Surrogate-model predictions

monoclinic HfO2 (space group P21/c), first-neighbour pair formed by the N_i defect and Cu at an interstitial site; estimated HSE06; energy lowering upon pairing, Cu_i(+2) + N_i(+1) → Cu_i–N_i(+3) -0.03 eV